Rough figures, taken from calculations and perturbed at random.

For Zn in place of Ge or Si at the interface of Si on Si0.75Ge0.25(001) (1.66×10¹⁴ per cm²) (remark: the alloy is an ordered stand-in), approximate r2SCAN meta-GGA gives the E(solute in Si) − E(solute in Si₀.₇₅Ge₀.₂₅) as 0.23 eV.
Approximate r2SCAN meta-GGA dopant energy difference (Si₀.₅Ge₀.₅ interior minus Si interior) for Sb in place of Ge or Si at the interface of Si0.5Ge0.5 on Si(110) (1.19×10¹⁴ per cm²) (remark: the alloy is an ordered stand-in): about 0.01 eV.
As for Pb substituting for Ge or Si at the interface of Ge grown on Si₀.₂₅Ge₀.₇₅(001) (1.59 x 10^14 cm^-2) (remark: the alloy is an ordered stand-in), the E(solute in Ge) − E(solute in Si₀.₂₅Ge₀.₇₅) with approximate HSE06 hybrid DFT comes out at about 0.02 eV.
The partitioning energy (bulk Ge minus bulk Si) that approximate HSE06 hybrid DFT assigns to Na in an interfacial interstitial site of the Ge-on-Si(111) heterostructure (1.95 x 10^14 cm^-2) is about -0.13 eV.
The entry for interstitial F at the Si₀.₅Ge₀.₅/Si(110) interface (1.19 x 10^14 cm^-2) (remark: the alloy is an ordered stand-in) records the approximate r2SCAN meta-GGA dopant energy difference (Si₀.₅Ge₀.₅ interior minus Si interior) as about 0.07 eV.
For the copper interstitial at the interface between In₀.₂₅Ga₀.₇₅As and the GaAs(001) substrate (1.56 x 10^14 cm^-2), the partition energy in In₀.₂₅Ga₀.₇₅As relative to GaAs at the approximate r2SCAN meta-GGA level of theory is -0.36 eV.
For the dopant energy difference (Si₀.₅Ge₀.₅ interior minus Si interior) for substitutional N on Ge or Si sites at the Si₀.₅Ge₀.₅/Si(110) interface (1.19 x 10^14 cm^-2) (remark: another sort of site lies lower; the alloy is an ordered stand-in), the approximate HSE06 hybrid DFT value is about -0.1 eV.
We consider Al in place of Ge or Si at the interface of Ge on Si(111) (1.95×10¹⁴ per cm²), for which the approximate HSE06 hybrid DFT partitioning energy (bulk Ge minus bulk Si) is about -0.73 eV.
The predicted dopant energy difference (Si₀.₅Ge₀.₅ interior minus Ge interior) for interstitial Br at the Si₀.₅Ge₀.₅/Ge(001) interface (1.55 x 10^14 cm^-2) (remark: the alloy is an ordered stand-in), using approximate r2SCAN meta-GGA, is 0.1 eV.
Based on approximate HSE06 hybrid DFT, the dopant energy difference (Si₀.₇₅Ge₀.₂₅ interior minus Si interior) for substitutional C on Ge or Si sites at the Si₀.₇₅Ge₀.₂₅/Si(001) interface (1.69 x 10^14 cm^-2) (remark: the alloy is an ordered stand-in) is estimated at 0.08 eV.
The value we adopt for the approximate r2SCAN meta-GGA E(solute in Si) − E(solute in Si₀.₇₅Ge₀.₂₅) of As_Ge or As_Si at the interface between Si and the Si₀.₇₅Ge₀.₂₅(001) substrate (1.66 x 10^14 cm^-2) (remark: the alloy is an ordered stand-in) is 0.03 eV.
For As in place of Ge or Si at the interface of Si0.75Ge0.25 on Si(001) (1.69×10¹⁴ per cm²) (remark: the alloy is an ordered stand-in), the approximate r2SCAN meta-GGA dopant energy difference (Si₀.₇₅Ge₀.₂₅ interior minus Si interior) is 0.02 eV.
Turning to Pb in place of Ge or Si at the interface of Ge on Si(111) (1.95×10¹⁴ per cm²), the approximate r2SCAN meta-GGA partitioning energy (bulk Ge minus bulk Si) amounts to 0.00 eV.
In the approximate r2SCAN meta-GGA description of Tl in place of Ge or Si at the interface of Ge on Si(001) (1.69×10¹⁴ per cm²), the partitioning energy (bulk Ge minus bulk Si) is about -0.54 eV.
